Estimates, from a fitted model

For each compound: ML-estimated band gap E_g [eV]; ML-estimated formation enthalpy per atom [eV/atom]; ML-estimated thermal conductivity [W/(m K)]; ML-estimated Young modulus [GPa]; ML-estimated highest Γ-point phonon frequency [meV]
CuHg3(TeCl2)2: 2.0 -0.57 0.39 28 35.1
Na2TiSi2O7: 4.5 -2.96 2.6 110 131
Na9SrMg2Sb2As3: 1.2 -0.69 1.4 47 32.1
HgBi2O4: 2.4 -1.05 1.2 51 77.4
InAs0.52P0.48: 0.9 -0.33 18 78 38.9
Cs2NaSbBr6: 2.5 -1.47 0.32 21 23.7
Na5Ga2Te6: 1.8 -0.81 0.77 22 28.1
VSbRh: 0.27 -0.40 5.5 130 30.6